Surrogate-model predictions

* cubic yttrium(III) oxide, pair made of carbon on the yttrium site and a vacant oxygen site: surrogate hybrid DFT (HSE06) (remark: shallow levels aren't counted) (-4/-5) transition level below the conduction band 0.17 eV
* sapphire (aluminium oxide), pair made of beryllium on the aluminum site and calcium on the aluminum site: surrogate hybrid DFT (HSE06) (remark: shallow levels aren't counted) (-1/-2) double acceptor level below the conduction band 5.99 eV
* monoclinic hafnium dioxide, pair made of an interstitial hydrogen atom and an interstitial manganese atom: surrogate hybrid DFT (HSE06) (remark: shallow levels aren't counted) (+5/+4) transition level below the conduction band 4.47 eV
* gallium(III) nitride, pair made of fluorine on the nitrogen site and an interstitial carbon atom: surrogate hybrid DFT (HSE06) (remark: shallow levels aren't counted) (+4/+2) transition level below the conduction band 3.1 eV